Calculated results with some random noise added

{"compound": "monoclinic HfO2", "system": "complex of Mg substituting for Hf and substitutional Mg on the Hf site at nearest-neighbour separation", "method": "approximate HSE06", "remark": "Mg_Hf–Mg_Hf(-4) may not be converged", "binding energy (attraction positive) for Mg_Hf(-2) + Mg_Hf(-2) → Mg_Hf–Mg_Hf(-4) [eV]": -0.76}
{"compound": "alpha-Al2O3", "space_group": "R-3c", "system": "carbon atom occupying an aluminum site paired with a lanthanum atom occupying an aluminum site", "method": "approximate HSE06", "remark": "C_Al–La_Al(-3) has rearranged away from the named sites", "ε(-2/-3) − E_V [eV]": 6.28}
{"compound": "4H-SiC", "system": "vacancy of Si next to a vacancy of Si", "method": "approximate HSE06", "remark": "v_Si–v_Si(-3) can rearrange into a lower defect; the host may rearrange around v_Si–v_Si(-3); v_Si–v_Si(-4) can rearrange into a lower defect; v_Si–v_Si(-4) may not be converged", "position of the -3/-4 level above the VBM [eV]": 3.19}
{"compound": "diamond cubic Si", "space_group": "Fd-3m", "system": "substitutional tin on the silicon sublattice paired with a Li_i interstitial", "method": "approximate HSE06", "neutral-state association energy [eV]": 0.44}